Rough figures, taken from calculations and perturbed at random

Within approximate HSE06, Ca on Hf's site next to N on O's site in monoclinic HfO2 is found to have a binding energy (positive if they attract) (Ca_Hf(-2) + N_O(+2) → Ca_Hf–N_O(0)) of 1.61 eV.